Estimates, from a fitted model

Columns: ML-estimated average atomic volume [Å³]; ML-estimated highest phonon frequency [cm^-1]; ML-estimated Debye characteristic temperature [kelvins]
CsAuTe2F8 is 18.66, 600, 160
Ba19H18O (space group C2) is 26.6, 610, 180
KSmSe2 is 29.9, 180, 230
BaTeSe3 is 31.1, 220, 180
Cu3SbBr3 (space group Pnma) is 24.3, 220, 170
CuH6Ni4S2O14 is 9.37, 2700, 470
CaAg2S2 is 20.7, 270, 250
Sr3Pb2Ga2 is 31.7, 190, 190
H5PdC2Cl (space group Pbca) is 11.12, 3200, 240
Ba2Cu3F10 is 13.57, 550, 310
Rb3SnTe3 is 42.9, 170, 120
P4Ni3LiO12 is 10.83, 1200, 580
Na2ReO3 is 11.29, 620, 440
K0.95Rb0.05Ru2P2 is 20.1, 460, 280
Cs5Te3 is 49.0, 110, 110
KSrEu2Mg4H15 is 12.62, 1500, 430
BHLaLiO9P2 is 11.16, 1800, 510
CaCo3(V2O7)2 is 12.38, 930, 450
Ba2Na2C3O9 is 13.85, 1400, 320
Ba0.7Be0.3GaSiH is 18.47, 1300, 400
O2H12C3S3Br2Sn6 is 16.74, 2900, 190
ICl5 is 29.9, 380, 140
As2Se2O9 is 13.44, 940, 350
NiH4C6N6 is 12.68, 3600, 310